Ag2Pt4Zn3 in P3m1, no. 156 by ML-r2SCAN meta-GGA -> predicted band gap 0.0 eV
Pd (111)–rutile-structured MgF2 (101) interface by ML-r²SCAN+rVV10 with HSE06 band edges -> electron barrier 3.9 eV
Bi2SSn8 in Immm, no. 71 by ML-r2SCAN meta-GGA -> plasma frequency 5.4 eV
amorphous Ga88Sc12 oxynitride with 7% N by an ML model of a learned potential -> density 4.3 g/cm³